# Neural-network predictions for materials that may not exist

Compound, Space group, Functional, Remark, Result
LiMg2Fe3O4(BO3)2, Pbam, ML-r²SCAN+U, -, effective mass of a hole (m*_h) 4 m_e
2L-SiAs2, -, ML-r²SCAN+rVV10, this method failed a lab check, work of adhesion (W_ad) 0.29 J m⁻²
"In0.4375Ga0.5625As0.375Sb0.625/In0.25Al0.75As heterojunction, (001) orientation, at the in-plane lattice constant of InP", -, ML-HSE06 + spin-orbit coupling, this method failed a lab check, band offset CBM(In0.25Al0.75As) − CBM(In0.4375Ga0.5625As0.375Sb0.625) 0.4 eV
BaMgF4 (010) (Cmc21)/Ba2NF (10-14) (R-3m) junction, -, ML-r²SCAN+rVV10 with HSE06 band edges, -, band offset VBM(BaMgF4) − VBM(Ba2NF) -6.4 eV
"a-Fe–La–Zr (66 at.% Fe, 18 at.% La and 16 at.% Zr)", -, ML-r2SCAN, a learned potential made the glass; the modulus is about 15% above a fully relaxed glass's, elastic modulus 67 GPa
PrNaO2, P63/mmc, ML-r2SCAN, -, incompressibility 80 GPa
CdS (10-10) (P63mc)/RbN3 (101) (I4/mcm) junction, -, ML-r²SCAN+rVV10 with HSE06 band edges, -, band offset VBM(CdS) − VBM(RbN3) 0.5 eV
1L-MoSSe (S side down)/Mo (100) interface, -, ML-r²SCAN+rVV10 with HSE06 band edges, this method failed a lab check, Φ_Bn 0.7 eV
AlB2HO5, Pmn21, ML-r2SCAN, -, high-frequency dielectric constant ε_∞ 2.6
C2SeS, P1, ML-r2SCAN, -, predicted bandgap 1.4 eV
Pr2MoS2, P42/mnm, ML-r2SCAN, -, incompressibility 96 GPa
melt-quenched amorphous HfTaNbOx (Hf:Ta:Nb = 51:30:19), -, ML-r2SCAN, a learned potential made the glass, static relative permittivity 19